Calculated results with some random noise added

* GeO2 (P3121), fluorine migration by the interstitial mechanism, α-quartz, charge +1: approximate r2SCAN long-range migration barrier (along [0 0 1]) 1.01 eV
* ZnTe (F-43m), vacancy-mediated beryllium diffusion, zinc-blende, on Zn's site, paired with a vacancy of Zn, charge -2: approximate HSE06 migration barrier (in all three dimensions) 1.59 eV